# Predictions of a model fitted to DFT (not first-principles results)

With ML-r2SCAN, we obtain for trigonal SrRuWO6 (space group P3, No. 143) a hole mass of 7.4 m_e. Calculations on rhombohedral CsFr4Li3F8 (space group R-3m, No. 166) with ML-r2SCAN yield a hole mass of 3.6 m_e. Calculations on Dy(IO3)3·2H2O (space group P-1) with ML-r2SCAN+rVV10 yield a hole mass of 5.7 m_e. Calculations on tetragonal K2ClF (space group P4/nmm, No. 129) with ML-r2SCAN+rVV10 yield a hole mass of 5.2 m_e. With ML-r2SCAN+rVV10, we obtain for trigonal NaTlPdF6 (space group P312, No. 149) a hole mass of 6.5 m_e. With ML-r2SCAN+rVV10, we obtain for orthorhombic SrP6N12H4 (space group Cmce, No. 64) a hole mass of 2.21 m_e. With ML-r2SCAN, we obtain for rhombohedral Ca8PoS7 (space group R-3m, No. 166) a hole mass of 0.70 m_e. With ML-r2SCAN, we obtain for monoclinic K2CuF8 (space group C2/m, No. 12) a hole mass of 12.0 m_e. Calculations on orthorhombic C18H20N6O10 (space group Pmn2_1, No. 31) with ML-r2SCAN+rVV10, without spin-orbit coupling, averaged at 300 K, over all directions yield a mean hole mass of 9.1 mₑ. Calculations on tetragonal Cs2KPaF8 (space group I-4m2, No. 119) with ML-r2SCAN yield a hole mass of 16.5 m_e. Calculations on monoclinic Cs3Mg2NpS6 (space group C2/m, No. 12) with ML-r2SCAN yield a hole mass of 9.7 m_e. With ML-r2SCAN+U, we obtain for monoclinic PbGa2Sn2O7 (space group C2/m, No. 12) a hole mass of 1.76 m_e.